Mn$_{2}$AlO$_{4}$ (Pnma) was studied in ML-r2SCAN+U and HSE06, where its optical dielectric constant equals 4.27.
Cs$_{2}$PbSe$_{3}$ (P6$_{3}$/mcm) was studied in ML-HSE06, where its optical dielectric constant equals 5.71.